Estimates, from a fitted model

For each compound: ML-estimated bandgap [electron volts]; ML-estimated Knoop hardness [gigapascals]
AgF0.9Br0.1: 2.7, 0.56
GaSe0.61Te0.39 [R3m]: 1.7, 1.37
Pd3P4H20C4N2O12: 3.8, 1.97
SrPN0.5As0.5O2: 3.2, 5.5
Tl2Na2.85Ag0.15N3O12: 3.2, 0.62
rhombohedral BCaO2 [R-3m]: 5.3, 7.0
InGeSe3: 1.6, 1.71
RuLi2S3: 0.47, 2.70
monoclinic GaTe0.82Se0.18 [C2/m]: 1.6, 0.62
Ti0.7Ge0.3O2: 3.1, 10.1
CrPS3.68O0.32: 1.5, 3.38
ZrLi2SeO6: 4.1, 6.7
Eu3Ag2Sn2Te8: 0.9, 1.44
HfSb2PtO6: 2.0, 5.2
Cd3TlSb2Br3: 1.8, 1.11
Pt2CsF5: 2.2, 2.80
AgNaS: 1.7, 0.61
TiK2Se3: 1.3, 1.27
Sb1.6Cu0.2S2.8: 1.3, 1.20
Ba5In4Te4Ru3O13: 0.74, 4.76
Li2La3In11Se22: 1.6, 2.33
AlAs0.75P0.25: 2.1, 6.4
Cu2KBBr2O3: 2.9, 2.99
Eu6TeO12: 3.1, 9.2
FeAlF6: 4.6, 4.83
ordered GaSb0.8P0.2: 0.9, 5.1
In1.6Al0.4Te3: 1.2, 1.90
Cs2NaGaBr6: 3.8, 0.90
Ce2Se7O17Cl2: 3.4, 3.13
K2Se3Mo3O16: 3.1, 2.81
YGdBa2Se5: 2.2, 2.28
tetragonal ordered BaS0.5Te0.5 [P4/nmm]: 3.2, 1.56